# Estimates from a network trained on simulations for known or invented materials (not calculations)

Formula  Space group  Case  Theory  Work function [eV]
Ir3SiTe2  Cmcm  (310) surface  ML-r²SCAN+rVV10  4.73
La3N2S(0001) surface  P-3m1  -  ML-r2SCAN  3.79
RhIrTaO6(110) surface  P42nm  -  ML-r2SCAN  6.06
Ag2InGeS4  I-4  (100) surface  ML-r²SCAN+rVV10  5.01
CoPt5(112) surface  P4/mmm  -  ML-r2SCAN  5.44
Pd5AgBe4(112) surface  P4/mmm  -  ML-r2SCAN  4.70
Sc3SiS2(011) surface  Immm  -  ML-r2SCAN  2.82
Mo3Co3N  Fd-3m  (311) surface  ML-r2SCAN  4.16